Surrogate-model predictions for real and hypothetical materials:

1. Li₄CoSiO₆ [C2]: ML-r²SCAN+U elastic tensor component C13 55 GPa
2. MnCo₂Pt [P6̄m2]: ML-DFT-r2SCAN μ_0M 1.715 T